# Predictions of a model fitted to DFT for real and hypothetical materials (not simulated directly)

ML-r2SCAN with HSE06 band edges run on lithium hexafluoroantimonate(V) (R-3), H at an interstitial site (H_i) (remark: further charges may be stable) finished: acceptor ionization energy (0/-1) = 6.20 eV
ML-DFT-HSE06 run on palladium thiophosphate (P-3m1), H at an interstitial site (H_i) (remark: further charges may be stable) finished: acceptor ionization energy (0/-1) = 2.07 eV